Surrogate-model predictions

LiPd (10-11)/TaS2 (0001) interface by ML-estimated r2SCAN+rVV10 → work of separation 1.9 J m-2
cubic GaN (110)/KO (111) interface by ML-estimated r2SCAN+rVV10 → work of separation 0.5 J m-2